A fitted model's guesses for possibly hypothetical materials (not calculations):

When K4Rb6HgH2Se8 [P21] (at 300 K) is calculated with ML-r²SCAN+rVV10, the median v_g (heat carriers) is 1.32 km s⁻¹.

When Ir2TiGe [I4/mmm] is calculated with ML-r2SCAN, the imaginary part of the dielectric constant due to interband transitions at 5 eV is 13.1.

We ran ML-r2SCAN on Sr6YBi(BO3)6 [C2/m, #12] and found that its energy separation ΔE to the next valence band is 0.362 eV.

When LiCuAsO4 [Pnma, #62] is calculated with ML-r²SCAN+U, the Debye sound velocity v_D is 3.51 km s⁻¹.